ML-r2SCAN with HSE06 band edges predicts that SiGe(110) covered by Sc₃In (remark: this method failed a lab check) has a Schottky barrier to the conduction band of 0.49 eV.
ML-r2SCAN with HSE06 band edges predicts that TiH2 on c-BN(110) (remark: this method failed a lab check) has a Schottky barrier to the conduction band of 3.25 eV.
ML-r2SCAN with HSE06 band edges predicts that O-terminated diamond(100) covered by CaBi₂ (remark: this method failed a lab check) has a Schottky barrier to the conduction band of 3.74 eV.
ML-r2SCAN with HSE06 band edges predicts that AlN(000-1) covered by Gd (remark: this method failed a lab check; 4f levels left out) has a Schottky barrier to the conduction band of 2.09 eV.
ML-r2SCAN with HSE06 band edges predicts that ScZn12 on GaN(10-10) (remark: this method failed a lab check) has a Schottky barrier to the conduction band of 1.02 eV.
ML-r2SCAN with HSE06 band edges gives AlN(000-1) covered by Ru₂B₃ (remark: this method failed a lab check) a Schottky barrier to the conduction band of 2.10 eV.
ML-r2SCAN with HSE06 band edges gives β-Ga₂O₃(-201) covered by LaGa₂ (remark: this method failed a lab check) a Schottky barrier to the conduction band of -0.16 eV.
ML-r2SCAN with HSE06 band edges predicts that PtGe on diamond(111) (remark: this method failed a lab check) has a Schottky barrier to the conduction band of 4.38 eV.
ML-r2SCAN with HSE06 band edges gives Si(111) covered by Ni₄B₃, with Ge segregation (remark: this method failed a lab check) a Schottky barrier to the conduction band of 0.52 eV.
ML-r2SCAN with HSE06 band edges gives HfSn on O-terminated diamond(110) (remark: this method failed a lab check) a Schottky barrier to the conduction band of 3.09 eV.
ML-r2SCAN with HSE06 band edges predicts that 6H-SiC(000-1) covered by TiC (remark: this method failed a lab check) has a Schottky barrier to the conduction band of 0.13 eV.
ML-r2SCAN with HSE06 band edges gives NbB on diamond(111) (remark: this method failed a lab check) a Schottky barrier to the conduction band of 4.26 eV.
ML-r2SCAN with HSE06 band edges gives AlN(10-10) covered by ZrGe (remark: this method failed a lab check) a Schottky barrier to the conduction band of 2.35 eV.
ML-r2SCAN with HSE06 band edges predicts that GaP(100) covered by HfAl₃ (remark: this method failed a lab check) has a Schottky barrier to the conduction band of 1.01 eV.
ML-r2SCAN with HSE06 band edges predicts that H-terminated diamond(100) covered by HfGa₃ (remark: this method failed a lab check) has a Schottky barrier to the conduction band of 4.91 eV.
ML-r2SCAN with HSE06 band edges gives F-terminated diamond(100) covered by Ti₃Rh₅ (remark: this method failed a lab check) a Schottky barrier to the conduction band of 0.85 eV.
ML-r2SCAN with HSE06 band edges predicts that N-terminated diamond(100) covered by Y₂C (remark: this method failed a lab check) has a Schottky barrier to the conduction band of 3.49 eV.
ML-r2SCAN with HSE06 band edges gives NiZn on β-Ga2O3(001) (remark: this method failed a lab check) a Schottky barrier to the conduction band of 0.78 eV.
ML-r2SCAN with HSE06 band edges gives Si(100) covered by NbN, with Te segregation (remark: this method failed a lab check) a Schottky barrier to the conduction band of 0.49 eV.
ML-r2SCAN with HSE06 band edges predicts that Cd₂SeTe(001) covered by Au₂Ga (remark: this method failed a lab check) has a Schottky barrier to the conduction band of 0.09 eV.
ML-r2SCAN with HSE06 band edges gives Ge(111) covered by NiAl (remark: this method failed a lab check) a Schottky barrier to the conduction band of 0.56 eV.
ML-r2SCAN with HSE06 band edges gives ZnO(10-10) covered by Ni₃Sn₄ (remark: this method failed a lab check) a Schottky barrier to the conduction band of 0.05 eV.
ML-r2SCAN with HSE06 band edges predicts that InAlP₂(110) covered by Hf₅Sn₃ (remark: this method failed a lab check) has a Schottky barrier to the conduction band of 0.96 eV.
ML-r2SCAN with HSE06 band edges predicts that CdTe(110) covered by HfPt₃ (remark: this method failed a lab check) has a Schottky barrier to the conduction band of 0.15 eV.